Machine-learning estimates, not calculations

compound  space group  system  theory  remark  result
wurtzite AlN  P63mc  As on N's site next to B on Al's site  ML-estimated HSE06  shallow levels aren't counted  +3/+2 level, VBM-referenced 0.61 eV
bixbyite In2O3  -  N interstitial as a nearest neighbour of H at an interstitial site  ML-estimated HSE06  shallow levels aren't counted  transition level above valence band (+2/0) 1.43 eV
wurtzite ZnO  P63mc  Si substituting for O next to a Li atom at an interstitial site  ML-predicted HSE06  shallow levels aren't counted  thermodynamic +5/+3 level above the valence band 0.12 eV
wurtzite GaN  -  single F atom replacing N as a nearest neighbour of interstitial N  ML-HSE06  -  binding energy for F_N(+2) + N_i(-1) → F_N–N_i(+1) 3.03 eV
monoclinic HfO2  -  molybdenum at a hafnium site paired with titanium at a hafnium site  ML-HSE06  -  binding energy for all-neutral constituents 0.04 eV
diamond  -  Bi_C-Mg_C pair  ML-estimated HSE06  -  binding energy for Bi_C(+1) + Mg_C(-2) → Bi_C–Mg_C(-1) 4.34 eV
anatase TiO2  I41/amd  complex of the Cl interstitial and the Ca_Ti substitutional defect at nearest-neighbour separation  estimated HSE06  -  pair binding energy for a Fermi level at the host's own trapped hole's level 0.39 eV
diamond cubic Si  Fd-3m  Cr at an interstitial site with the Cu_i defect as its nearest neighbour  ML-predicted HSE06  -  binding energy (positive if they attract) (Cr_i(+1) + Cu_i(0) → Cr_i–Cu_i(+1)) 0.58 eV
SiGe, ordered as zinc blende (the real alloy is random)  -  Sb_Ge substitutional defect and Ta on the Si sublattice on neighbouring sites  surrogate HSE06  shallow levels aren't counted  transition level for +1/0 relative to the VBM 0.65 eV
zinc-blende InP  -  substitutional Ga on the P site immediately neighbouring one Mn atom in an interstitial position  ML-predicted HSE06  shallow levels aren't counted  energy of the +1/0 transition below the conduction band bottom 0.79 eV
bixbyite Y2O3  -  As_O-Na_i complex  ML-predicted HSE06  shallow levels aren't counted  ε(+6/+4) above the valence band maximum 0.78 eV
zinc-blende GaAs  -  nearest-neighbor pair of titanium substituting for gallium and selenium replacing an arsenic atom  ML-predicted HSE06  shallow levels aren't counted  energy of the +1/0 transition above the valence band top 1.33 eV
diamond-cubic Ge  Fd-3m  C_i-O_i pair  ML-predicted HSE06  -  binding energy evaluated at mid-gap 1.26 eV
rutile GeO2  -  Cr in interstitial configuration, q = +3  ML-predicted r2SCAN  -  hopping barrier for long-range diffusion 1.78 eV
InGaZnO4  P2/m  Ga replacing an O atom paired with In substituting for O, an ordered alloy  ML-predicted HSE06  shallow levels aren't counted  +2/0 charge-state transition energy above the VBM 2.3 eV
2H-MoS2  P63/mmc  F at a site normally held by S next to Mg occupying one Mo site  estimated HSE06  -  charge-conserving binding energy for F_S(+1) + Mg_Mo(-2) → F_S–Mg_Mo(-1) 2.14 eV
litharge-type SnO  -  Fe on Sn's site next to Mn on Sn's site  surrogate HSE06  -  stabilization energy of the pair in Fe_Sn(+1) + Mn_Sn(0) → Fe_Sn–Mn_Sn(+1) 0.33 eV
ceria (CeO2)  -  single P atom replacing Ce next to one H atom in an interstitial position  ML-estimated HSE06  -  association energy for P_Ce(+1) + H_i(+1) → P_Ce–H_i(+2) 0.76 eV
wurtzite BeO  P63mc  F on O's site next to Ti on Be's site  ML-estimated HSE06  shallow levels aren't counted  transition level for +2/+1 relative to the VBM 4.19 eV
4H-SiC  -  interstitial Cr atom carrying total charge +2  ML-estimated HSE06  -  activation energy for migration 3.17 eV
zinc blende GaP  F$\bar{4}$3m  pair made of vanadium in an interstitial position and a P-site vacancy  ML-estimated HSE06  -  association energy ($\mathrm{V_{P}}$′′ + $\mathrm{vanadium_{i}}^{×}$ ⇌ ($\mathrm{V_{P}}$–$\mathrm{vanadium_{i}}$)′′, energy cost of separating the pair) 2.48 eV
cubic BAs  F-43m  Co at an interstitial site with Nb substituting for B as its nearest neighbour  ML-estimated HSE06  -  binding energy (positive if they attract) (Nb_B(0) + Co_i(+1) → Nb_B–Co_i(+1)) 0.5 eV
hexagonal La2O3  P-3m1  F on O's site next to Zr on La's site  estimated HSE06  -  binding energy of the +2 complex 0.17 eV
CuAu-I ordered InGaAs2  P-4m2  Ag substituting for In paired with a Ba atom occupying an In site, an ordered alloy  surrogate HSE06  -  binding energy for all-neutral constituents 0.45 eV